compound	functional	remark	gravimetric density [g/cm3]
amorphous In62Ga16Ag11Zr11 oxide	ML-r²SCAN+rVV10	a learned potential made the glass	6.54
melt-quenched amorphous Te0.69Ti0.18Sr0.13O1.87	ML-r²SCAN+rVV10	a learned potential made the glass	5.16
amorphous Al52Zr40N8 oxide	ML-r²SCAN+rVV10	a learned potential made the glass	4.35
melt-quenched amorphous Ge0.43P0.3Se0.27	ML-r²SCAN+rVV10	a learned potential made the glass	4.33
amorphous Si81Ge19 oxide	ML-r²SCAN+rVV10	a learned potential made the glass	2.51
amorphous Al92Ge8 oxide	ML-r²SCAN+rVV10	a learned potential made the glass	3.38
melt-quenched amorphous Zn0.77Te0.23O1.23	ML-r²SCAN+rVV10	a learned potential made the glass	5.60
melt-quenched amorphous Zn0.87In0.13Ox	ML-r²SCAN+rVV10	a learned potential made the glass	5.76